# Surrogate-model predictions for real and hypothetical materials (not calculations)

[ML-DFT-r2SCAN] Ta₃Mo gate on a-Al₂O₃ (remark: a learned potential made the glass; this method failed a lab check): eWF = 3.9 eV
[ML-DFT-r2SCAN] CdPt on amorphous ZrO2 (remark: a learned potential made the glass; this method failed a lab check): eWF = 4.3 eV
[ML-DFT-r2SCAN] largely disordered TiZr gate on a-ZrO₂ (remark: a learned potential made the glass; this method failed a lab check): eWF = 3.6 eV
[ML-DFT-r2SCAN] crystalline Mo3VN4 on amorphous HfO2 with 4.5 O/nm² between them (remark: a learned potential made the glass; this method failed a lab check): eWF = 5.1 eV
[ML-DFT-r2SCAN] crystalline WV gate on a-HfO₂ (remark: a learned potential made the glass; this method failed a lab check): eWF = 4.0 eV
[ML-DFT-r2SCAN] crystalline ZrTaC₂ gate on a-HfSiO₄ (remark: a learned potential made the glass; this method failed a lab check): eWF = 4.2 eV
[ML-DFT-r2SCAN] crystalline Hf₃AuN₄ gate on a-ZrO₂ (remark: a learned potential made the glass; this method failed a lab check): eWF = 3.9 eV
[ML-DFT-r2SCAN] Ba₃Ir gate on a-HfO₂ (remark: a learned potential made the glass; this method failed a lab check): eWF = 3.2 eV
[ML-DFT-r2SCAN] Zr₃Sn gate on a-ZrO₂, interfacial oxygen 7 nm⁻² (remark: a learned potential made the glass; this method failed a lab check): eWF = 3.6 eV
[ML-DFT-r2SCAN] crystalline PtAlC2 on amorphous ZrO2 with 2 O/nm² between them (remark: a learned potential made the glass; this method failed a lab check): eWF = 3.9 eV
[ML-DFT-r2SCAN] Ga₃Bi gate on a-HfSiO₄ (remark: a learned potential made the glass; this method failed a lab check): eWF = 4.3 eV
[ML-DFT-r2SCAN] Ag₃In gate on a-ZrO₂ (remark: a learned potential made the glass; this method failed a lab check): eWF = 4.0 eV
[ML-DFT-r2SCAN] crystalline BeVC₂ gate on a-Al₂O₃ (remark: a learned potential made the glass; this method failed a lab check): eWF = 3.9 eV
[ML-DFT-r2SCAN] largely disordered MoNi gate on a-Al₂O₃ (remark: a learned potential made the glass; this method failed a lab check): eWF = 4.3 eV
[ML-DFT-r2SCAN] TlPt gate on a-SiO₂ (remark: a learned potential made the glass; this method failed a lab check): eWF = 3.8 eV
[ML-DFT-r2SCAN] largely disordered MgMo gate on a-Al₂O₃, interfacial oxygen 2 nm⁻² (remark: a learned potential made the glass; this method failed a lab check): eWF = 3.5 eV